At the ML-r2SCAN level, Ru2Si on 3C-SiC(001) shows an interfacial energy of 1.61 J m-2.
According to ML-r2SCAN, a Hf2Ga contact on H-terminated diamond(111) has an interfacial energy of 0.72 J m-2.
At the ML-r2SCAN level, an IrGe contact on BeTe(001) shows an interfacial energy of 1.12 J m-2.
At the ML-r2SCAN level, HfMo2 on Si(001), with segregated C shows an interfacial energy of 0.34 J m-2.
At the ML-r2SCAN level, a ScSi contact on BP(001) shows an interfacial energy of 0.68 J m-2.
At the ML-r2SCAN level, a WGe2 contact on GaN(000-1) shows an interfacial energy of 1.85 J m-2.
According to ML-r2SCAN, an YCu2 contact on CdZnTe2(001) has an interfacial energy of -0.64 J m-2.
At the ML-r2SCAN level, a TiPt8 contact on GaAs(001) shows an interfacial energy of 0.20 J m-2.
At the ML-r2SCAN level, an Y5Ge3 contact on N-terminated diamond(001) shows an interfacial energy of 1.50 J m-2.
At the ML-r2SCAN level, Y2C on InGaAs2(001) shows an interfacial energy of -2.07 J m-2.
According to ML-r2SCAN, TaAl3 on Ga2AsP(110) has an interfacial energy of 1.23 J m-2.
At the ML-r2SCAN level, a ScNiGa2 contact on CdZnTe2(110) shows an interfacial energy of 0.51 J m-2.
At the ML-r2SCAN level, an AuIn2 contact on GaN(0001) shows an interfacial energy of 1.56 J m-2.
At the ML-r2SCAN level, a NiZn contact on AlGaN2(10-10) shows an interfacial energy of 1.82 J m-2.
At the ML-r2SCAN level, HfSn on AlP(001) shows an interfacial energy of 0.54 J m-2.
At the ML-r2SCAN level, a Mo3S4 contact on InAlAs2(001) shows an interfacial energy of 0.61 J m-2.
According to ML-r2SCAN, a LaSi contact on Ga2AsSb(110) has an interfacial energy of -0.56 J m-2.
At the ML-r2SCAN level, a PdSn4 contact on AlP(110) shows an interfacial energy of 0.87 J m-2.
At the ML-r2SCAN level, LaPt5 on diamond(110) shows an interfacial energy of 4.37 J m-2.
According to ML-r2SCAN, an AgZn contact on AlN(0001) has an interfacial energy of 1.78 J m-2.
At the ML-r2SCAN level, a Ti3Au contact on In2AsP(001) shows an interfacial energy of -0.36 J m-2.
According to ML-r2SCAN, a Ni3Ga contact on ZnSe(001) has an interfacial energy of 1.17 J m-2.
According to ML-r2SCAN, an Er2Pt contact on BAs(110) has an interfacial energy of -0.59 J m-2.
At the ML-r2SCAN level, a Ca2In contact on InAlAs2(001) shows an interfacial energy of -1.08 J m-2.
According to ML-r2SCAN, a WNi4 contact on diamond(111) has an interfacial energy of 3.32 J m-2.
At the ML-r2SCAN level, a ScSi contact on In2AsP(001) shows an interfacial energy of -0.32 J m-2.
According to ML-r2SCAN, a ZrH contact on CdSe(10-10) has an interfacial energy of -0.67 J m-2.
At the ML-r2SCAN level, a NbMnGe contact on CdSe(0001) shows an interfacial energy of 0.90 J m-2.
According to ML-r2SCAN, a PdSn4 contact on ZnTe(110) has an interfacial energy of 0.58 J m-2.
According to ML-r2SCAN, ZrZn on SiGe(001) has an interfacial energy of -0.04 J m-2.
According to ML-r2SCAN, a Ni3B contact on 6H-SiC(0001) has an interfacial energy of 1.48 J m-2.
At the ML-r2SCAN level, ZrGa2 on InP(110) shows an interfacial energy of 0.63 J m-2.